Learned estimates of DFT results for known or invented materials

Ti2Tl4Te3Se3O24 (space group P21/c); ML-r²SCAN+SOC; valence-band spin-splitting coefficient α: 0.0000 eV Å
orthorhombic PdCs2O3 (space group Fddd); ML-r²SCAN+SOC; valence-band spin-splitting coefficient α: 0.0000 eV Å